Approximate values from a learned model (not first-principles results):

| crystal | symmetry | functional | high-frequency dielectric constant |
|---|---|---|---|
| Mg<sub>2</sub>Zr<sub>5</sub>Al<sub>7</sub>As<sub>7</sub>O<sub>33</sub> | I4<sub>1</sub>/amd, no. 141 | ML-r2SCAN and r2SCAN+rVV10 | 3.6 |